| crystal | symmetry | theory | first-order pressure coefficient of the electronic gap [meV/GPa] |
|---|---|---|---|
| GaTaSr₂S₇ | C2/c, monoclinic | ML-r²SCAN+rVV10 | -41 |
| C₁₄H₁₇N₃O₄S | P1̄, triclinic | ML-r²SCAN+rVV10 | -76 |
| W₂CaO₄ | Pnma, orthorhombic | ML-r²SCAN+U | -3 |
| PbAl2S4 | P-1 | ML-r²SCAN+rVV10 | -79 |
| Ca₆YAlLa₆O₁₈ | R3̄, rhombohedral | ML-DFT-r2SCAN | -1 |
| VNbTaO₆ | P3̄1c, trigonal | ML-r²SCAN+U | -13 |
| Ba2B2O5 | P21/c | ML-DFT-r2SCAN | 88 |
| CuInO₅As | Pnma, orthorhombic | ML-DFT-r2SCAN | 5 |
| PdTh₂O₆ | C2/m, monoclinic | ML-r²SCAN+U+rVV10 | 6 |
| Sb₆H₄Cl₂O₂NiS | Pmma, orthorhombic | ML-r²SCAN+rVV10 | -89 |
| C₆H₆MgCl₂B₄ | P2₁/c, monoclinic | ML-r²SCAN+rVV10 | -55 |
| Rb₃Nb₃O₁₂B₂ | P31m, trigonal | ML-DFT-r2SCAN | 10 |